{"compound": "monolayer WSe2 in contact with AuAl2 (111)", "method": "ML-r2SCAN+rVV10", "energy per unit area to separate the interface into unrelaxed slabs [J/m²]": 0.49}
{"compound": "monolayer arsenene in contact with Zn (10-10)", "method": "ML-r2SCAN+rVV10", "energy per unit area to separate the interface into unrelaxed slabs [J/m²]": 0.41}
{"compound": "monolayer ZrSe3 in contact with Td-MoTe2", "method": "ML-r2SCAN+rVV10", "energy per unit area to separate the interface into unrelaxed slabs [J/m²]": 0.31}
{"compound": "monolayer BiOBr on Ti(11-20)", "method": "ML-r2SCAN+rVV10", "energy per unit area to separate the interface into unrelaxed slabs [J/m²]": 1.77}
{"compound": "monolayer WSi2N4 in contact with Td-WTe2", "method": "ML-r2SCAN+rVV10", "energy per unit area to separate the interface into unrelaxed slabs [J/m²]": 0.27}
{"compound": "monolayer SnSe2 in contact with Cu (110)", "method": "ML-r2SCAN+rVV10", "energy per unit area to separate the interface into unrelaxed slabs [J/m²]": 3.69}
{"compound": "monolayer InSe on Sb(01-12)", "method": "ML-r2SCAN+rVV10", "energy per unit area to separate the interface into unrelaxed slabs [J/m²]": 0.30}
{"compound": "monolayer MoTe2 in contact with Au (110)", "method": "ML-r2SCAN+rVV10", "energy per unit area to separate the interface into unrelaxed slabs [J/m²]": 0.91}
{"compound": "monolayer antimonene in contact with Co (10-10)", "method": "ML-r2SCAN+rVV10", "energy per unit area to separate the interface into unrelaxed slabs [J/m²]": 2.33}
{"compound": "monolayer WSi2N4 in contact with TiSe2", "method": "ML-r2SCAN+rVV10", "energy per unit area to separate the interface into unrelaxed slabs [J/m²]": 0.29}
{"compound": "monolayer MoTe2 in contact with Mo (111)", "method": "ML-r2SCAN+rVV10", "energy per unit area to separate the interface into unrelaxed slabs [J/m²]": 1.66}
{"compound": "monolayer MoTe2 in contact with Al (110)", "method": "ML-r2SCAN+rVV10", "energy per unit area to separate the interface into unrelaxed slabs [J/m²]": 0.58}
{"compound": "monolayer antimonene in contact with PtTe", "method": "ML-r2SCAN+rVV10", "energy per unit area to separate the interface into unrelaxed slabs [J/m²]": 0.39}
{"compound": "monolayer SnSe on Sn(101)", "method": "ML-r2SCAN+rVV10", "energy per unit area to separate the interface into unrelaxed slabs [J/m²]": 0.54}
{"compound": "monolayer Sb2Te3 in contact with NiAl (110)", "method": "ML-r2SCAN+rVV10", "energy per unit area to separate the interface into unrelaxed slabs [J/m²]": 1.02}
{"compound": "monolayer GaTe on Ru(0001)", "method": "ML-r2SCAN+rVV10", "energy per unit area to separate the interface into unrelaxed slabs [J/m²]": 1.37}
{"compound": "monolayer ZrS3 in contact with 1T-TaS2", "method": "ML-r2SCAN+rVV10", "energy per unit area to separate the interface into unrelaxed slabs [J/m²]": 0.28}
{"compound": "monolayer antimonene in contact with Cr (100)", "method": "ML-r2SCAN+rVV10", "energy per unit area to separate the interface into unrelaxed slabs [J/m²]": 4.06}
{"compound": "monolayer α-In2Se3 (octahedral In down) on TiN(100)", "method": "ML-r2SCAN+rVV10", "energy per unit area to separate the interface into unrelaxed slabs [J/m²]": 1.04}
{"compound": "monolayer α-In2Se3 (tetrahedral In down) in contact with Ir (110)", "method": "ML-r2SCAN+rVV10", "energy per unit area to separate the interface into unrelaxed slabs [J/m²]": 2.73}
{"compound": "monolayer arsenene in contact with Tl (10-10)", "method": "ML-r2SCAN+rVV10", "energy per unit area to separate the interface into unrelaxed slabs [J/m²]": 0.42}
{"compound": "monolayer h-BN in contact with Ti3C2Cl2", "method": "ML-r2SCAN+rVV10", "energy per unit area to separate the interface into unrelaxed slabs [J/m²]": 0.26}
{"compound": "monolayer GaS in contact with Pt (100)", "method": "ML-r2SCAN+rVV10", "energy per unit area to separate the interface into unrelaxed slabs [J/m²]": 1.28}
{"compound": "monolayer SnS2 on TaC(100)", "method": "ML-r2SCAN+rVV10", "energy per unit area to separate the interface into unrelaxed slabs [J/m²]": 1.32}